Al$_{16}$V$_7$Ge$_8$Mo [P4/m] | ML-r2SCAN | universal elastic anisotropy index 0.132